Ca₃P₆UY₂ (space group C2/m, No. 12)
functional: ML-r2SCAN+rVV10
predicted least direct gap with spin-orbit coupling: 0.85 eV

ordered Hf₀.₂₅Zr₀.₇₅Si (space group Pm, No. 6)
functional: ML-r2SCAN
lowest plasmon: 18.2 eV

Rh6Sn5Bi (space group P31m)
functional: ML-r2SCAN
colour CIELAB (L*): 77.4

Br₆KPuTl₂ (space group C2/m, No. 12)
functional: ML-r2SCAN
net magnetic moment: 0.505 μB/atom